Surrogate-model predictions

| Crystal | Space group | Case | Theory | Remark | Result |
|---|---|---|---|---|---|
| 4H-SiC | - | complex of a Cl_Si substitution and an O interstitial | ML-predicted HSE06 | shallow levels aren't counted | +3/+1 ionization level above the VBM 0.14 eV |
| wurtzite GaN | - | Cl_N-S_N complex | estimated HSE06 | shallow levels aren't counted | +3/+1 level, VBM-referenced 2.62 eV |
| m-HfO2 | - | Ti substituting for Hf beside Cu substituting for Hf | estimated HSE06 | shallow levels aren't counted | (0/-1) level measured from the valence band maximum 0.9 eV |
| m-ZrO2 | - | nearest-neighbor pair of an O interstitial and a S atom occupying an O site | ML-predicted HSE06 | shallow levels aren't counted | ε(0/-2) above the valence band maximum 3.01 eV |
| bixbyite Y2O3 | - | missing O atom paired with an extra, interstitial Be atom | ML-predicted HSE06 | shallow levels aren't counted | energy of the +4/+3 transition above the valence band top 2.48 eV |
| zinc-blende CdTe | - | 1NN complex of Sn at a site normally held by Cd with Se on the Te sublattice | ML-HSE06 | shallow levels aren't counted | transition level above valence band (+2/0) 0.77 eV |
| molybdenite (MoS2) | P63/mmc | Si_Mo-Mn_i pair | ML-predicted HSE06 | shallow levels aren't counted | ε(+1/0) referenced to the valence band edge 0.1 eV |
| rutile TiO2 | - | Cr_i defect adjacent to Ta on the Ti sublattice | ML-estimated HSE06 | shallow levels aren't counted | transition level above valence band (+3/+2) 2.32 eV |
| silicon | - | Ag on Si's site next to Ge on Si's site | ML-estimated HSE06 | shallow levels aren't counted | transition level above valence band (+1/0) 0.19 eV |
| crystalline InGaZnO4, with Ga and Zn ordered in rows | - | extra Be atom between lattice sites adjacent to W on the In sublattice | ML-HSE06 | shallow levels aren't counted | transition level above valence band (+3/+2) 2.79 eV |
| rutile GeO2 | P42/mnm | nearest-neighbour configuration of Na at a site normally held by Ge and Hf substituting for Ge | surrogate HSE06 | shallow levels aren't counted | ε(+1/0) referenced to the valence band edge 0.53 eV |
| zinc-blende BAs | - | K on B's site next to Sn on B's site | ML-predicted HSE06 | shallow levels aren't counted | transition level for +1/0 relative to the VBM 0.72 eV |
| cubic GaAs | - | nearest-neighbour pair of Li occupying one Ga site and Ti at a site normally held by Ga | ML-HSE06 | shallow levels aren't counted | ε(-1/-2) above the valence band maximum 1.29 eV |
| low quartz (SiO2) | - | Cu interstitial and an extra Li atom between lattice sites side by side | estimated HSE06 | shallow levels aren't counted | 0/-2 ionization level above the VBM 7.76 eV |
| hexagonal La2O3 | - | vacancy on the La sublattice and substitutional Re on the La site on neighbouring sites | estimated HSE06 | shallow levels aren't counted | -2/-3 charge-state transition energy above the VBM 4.18 eV |
| beta-Si3N4 | - | nearest-neighbor pair of P substituting for Si and Ag on the Si site | ML-HSE06 | shallow levels aren't counted | -2/-4 ionization level above the VBM 5.31 eV |